ML estimates for possibly hypothetical materials (not first-principles results)

We ran ML-r2SCAN+rVV10 with HSE06 band edges on P-3m1 MgBr2(0001) covered by Pnma Mg2SiO4(100), coincidence cell 2 and found that its VBO (Mg2SiO4 relative to MgBr2) is 1.39 eV.

When Cmcm SnSe(010) covered by P-4m2 InGaSb2(100) [zincblende (110)], coincidence cell 2 is calculated with ML-r2SCAN+rVV10 with HSE06 band edges, the VBO (InGaSb2 relative to SnSe) is 0.15 eV.

When F-43m InP(110) covered by Fm-3m LiCl(100) is calculated with ML-r2SCAN+rVV10 with HSE06 band edges, the VBO (LiCl relative to InP) is -2.76 eV.

When R-3c AlF3(10-14) covered by R-3m Ba3Nb2O8(01-12), coincidence cell 3 is calculated with ML-r2SCAN+rVV10 with HSE06 band edges, the VBO (Ba3Nb2O8 relative to AlF3) is 4.01 eV.

We ran ML-r2SCAN+rVV10 with HSE06 band edges on Fm-3m Rb2PtCl6(111) covered by Ima2 Ca2Al2O5(010) and found that its VBO (Ca2Al2O5 relative to Rb2PtCl6) is 1.22 eV.

We ran ML-r2SCAN+rVV10 with HSE06 band edges on P63/mmc BN(0001) on P-3m1 Ba5Nb4O15(0001) and found that its VBO (BN relative to Ba5Nb4O15) is -0.44 eV.

We ran ML-r2SCAN+rVV10 with HSE06 band edges on Pbam Bi2Al4O9(010) covered by Pbcn MgNb2O6(100) and found that its VBO (MgNb2O6 relative to Bi2Al4O9) is -0.48 eV.

We ran ML-r2SCAN+rVV10 with HSE06 band edges on I4_1/a CaZnF4(001) covered by R-3c InF3(01-12) and found that its VBO (InF3 relative to CaZnF4) is -0.56 eV.

When C2/m As2Te3(001) covered by F-43m CdSe(110) is calculated with ML-r2SCAN+rVV10 with HSE06 band edges, the VBO (CdSe relative to As2Te3) is -0.84 eV.

When R-3m Sr2NI(0001) covered by P2_1/c ZrO2(110) is calculated with ML-r2SCAN+rVV10 with HSE06 band edges, the VBO (ZrO2 relative to Sr2NI) is -0.51 eV.

We ran ML-r2SCAN+rVV10 with HSE06 band edges on Pm-3m LaAlO3(110) covered by I-42m Cu2ZnGeS4(001) and found that its VBO (Cu2ZnGeS4 relative to LaAlO3) is 2.59 eV.

We ran ML-r2SCAN+rVV10 with HSE06 band edges on Pmc21 AlInN2(100) [wurtzite (11-20)] on Fm-3m LiBr(110), fit 2 and found that its VBO (AlInN2 relative to LiBr) is 1.20 eV.

We ran ML-r2SCAN+rVV10 with HSE06 band edges on P3_221 SiO2(10-10) covered by R-3m Sb2Te2Se(0001) and found that its VBO (Sb2Te2Se relative to SiO2) is 4.05 eV.

We ran ML-r2SCAN+rVV10 with HSE06 band edges on P2_1/c SrBiO3(010) covered by R3m InSe(0001), coincidence cell 2 and found that its VBO (InSe relative to SrBiO3) is -0.38 eV.

When Pm-3m SrZrO3(100) covered by Fdd2 Sr3P4(110) is calculated with ML-r2SCAN+rVV10 with HSE06 band edges, the VBO (Sr3P4 relative to SrZrO3) is 2.68 eV.

We ran ML-r2SCAN+rVV10 with HSE06 band edges on Pmn2_1 AgCd2GaS4(110) covered by I-4 ZnIn2Se4(100) and found that its VBO (ZnIn2Se4 relative to AgCd2GaS4) is -0.03 eV.